Calculated results with some random noise added

compound  symmetry  case  method  remark  result
m-HfO2  -  one F atom in place of a host O atom with a single N atom replacing O as its nearest neighbour  approximate HSE06  -  binding energy of the complex formed via F_O(+1) + N_O(+4) → F_O–N_O(+5) -0.95 eV
cubic BN  -  Be on B's site next to Mg on B's site  approximate HSE06  -  fixed-charge binding energy for Be_B(-1) + Mg_B(0) → Be_B–Mg_B(-1) -0.12 eV
zinc-blende BAs  -  Be at a site normally held by B paired with the Si-on-As substitution at nearest-neighbour distance  approximate HSE06  -  binding energy associated with Be_B(-1) + Si_As(-1) + 2 h⁺ → Be_B–Si_As(0) 0.19 eV
zinc-blende SiGe  -  nearest-neighbor pair of B replacing a Ge atom and As substituting for Si, an ordered alloy  approximate HSE06  -  E_B (neutral) 1.31 eV
zinc-blende SiC  -  N_C-V_Si pair  approximate HSE06  v_Si can rearrange into a lower defect  energy lowering upon pairing, N_C(+1) + v_Si(-1) → N_C–v_Si(0) 1.73 eV
HfZrO4  Pc  tantalum atom occupying a hafnium site beside a La_Zr substitution, an ordered alloy  approximate HSE06  the host may rearrange around La_Zr–Ta_Hf(+2); the host may rearrange around La_Zr(+1)  fixed-charge binding energy (q = +2) 0.02 eV
hexagonal GaN  -  Ca_Ga-Cd_Ga complex  approximate HSE06  -  binding energy (positive if they attract) (Ca_Ga(+1) + Cd_Ga(0) → Ca_Ga–Cd_Ga(+1)) 0.27 eV
cubic diamond (C)  -  S at a C site beside substitutional N on the C sublattice  approximate HSE06  -  binding energy of the +2 complex 0.34 eV
B1 MgO  -  Al on the Mg site next to N at an O site  approximate HSE06  Al_Mg–N_O(+4) may not be converged; N_O(+4) may not be converged  Fermi-level-dependent binding energy at the valence band's top -1.23 eV
α-Al2O3  -  Si on Al's site next to interstitial H  approximate HSE06  -  binding energy of the complex formed via Si_Al(+1) + H_i(+1) → Si_Al–H_i(+2) -0.7 eV
alpha-SnO  -  nearest-neighbour pair of a single H interstitial and the Y_Sn substitutional defect  approximate HSE06  -  energy lowering upon pairing, Y_Sn(+1) + H_i(+1) + 2 e⁻ → Y_Sn–H_i(0) 1.86 eV
zinc-blende InP  -  vacancy on the phosphorus site beside substitutional silicon on the indium sublattice  approximate HSE06  -  binding energy (positive if they attract) (Si_In(+1) + v_P(+1) → Si_In–v_P(+2)) -0.5 eV
silicon  -  substitutional Pt on the Si site directly beside Bi substituting for Si  approximate HSE06  Bi_Si–Pt_Si(-1) has rearranged away from the named sites  binding energy associated with Bi_Si(0) + Pt_Si(-1) → Bi_Si–Pt_Si(-1) 0.74 eV
2H-WSe2  -  Mo_W-N_Se complex  approximate HSE06  -  binding energy (positive if they attract) (Mo_W(0) + N_Se(-1) → Mo_W–N_Se(-1)) 0.04 eV
bixbyite In2O3  -  vacancy on the In sublattice and interstitial H on neighbouring sites  approximate HSE06  -  binding energy when E_F lies at the conduction band's bottom 2.34 eV
germanium  -  Ga occupying one Ge site with substitutional In on the Ge site as its nearest neighbour  approximate HSE06  -  pair binding energy at total charge -1 -0.25 eV
α-quartz GeO2  P3121  Si_Ge-Y_Ge pair  approximate HSE06  Si_Ge–Y_Ge can rearrange into a lower defect; Y_Ge can rearrange into a lower defect  binding energy (positive if they attract) (between neutral defects) 0.76 eV
sphalerite ZnSe  -  one Li atom in place of a host Zn atom adjacent to one H atom in an interstitial position  approximate HSE06  -  binding energy (positive if they attract) (Fermi level at the valence band's top) 0.4 eV
zinc-blende GaAs  -  complex of As in place of one Ga atom and Sn replacing a Ga atom  approximate HSE06  -  pair binding energy for a Fermi level at mid-gap 0.05 eV
low quartz (SiO2)  -  substitutional Zr on the Si sublattice paired with an O vacancy  approximate HSE06  -  binding energy (positive if they attract) (Zr_Si(-1) + v_O(0) → Zr_Si–v_O(-1)) 0.85 eV
β-Si3N4  P63/m  O_N-Si_N complex  approximate HSE06  -  binding energy (positive if they attract) (O_N(+1) + Si_N(-1) → O_N–Si_N(0)) 0.6 eV
zircon, ZrSiO4  -  Al atom occupying a Si site next to a vacancy on the O site  approximate HSE06  -  fixed-charge binding energy for Al_Si(-1) + v_O(-1) → Al_Si–v_O(-2) -0.44 eV
wurtzite BeO  P63mc  one H atom in an interstitial position as a nearest neighbour of F at a site normally held by O  approximate HSE06  -  defect-pair binding energy for F_O(+1) + H_i(+1) → F_O–H_i(+2) -0.42 eV
bulk 2H-MoS2  -  C on S's site next to a vacancy of S  approximate HSE06  -  stabilization energy of the pair in C_S(-1) + v_S(-1) → C_S–v_S(-2) 0.8 eV
wurtzite AlN  P63mc  single Ti atom replacing Al paired with the Li-on-Al substitution at nearest-neighbour distance  approximate HSE06  -  binding energy (positive if they attract) (between neutral defects) 3.37 eV
monoclinic ZrO2  -  nearest-neighbour configuration of a vacant O site and Al occupying one Zr site  approximate HSE06  the host may rearrange around Al_Zr(+1)  complex binding energy with E_F at the host's own trapped hole's level 0.75 eV
Si2N2O  Cmc21  interstitial H atom in the first coordination shell of B at a site normally held by Si  approximate HSE06  B_Si–H_i(-2) is lower with its parts further apart  energy lowering upon pairing, B_Si(-1) + H_i(-1) → B_Si–H_i(-2) -0.8 eV
cubic Y2O3  -  nearest-neighbour configuration of a single Zr atom replacing Y and the Ge-on-Y substitution  approximate HSE06  -  binding energy for E_F pinned at mid-gap 0.15 eV
InGaZnO4  P2/m  complex of gallium substituting for zinc and an extra, interstitial hydrogen atom, an ordered alloy  approximate HSE06  -  neutral complex dissociation energy -0.26 eV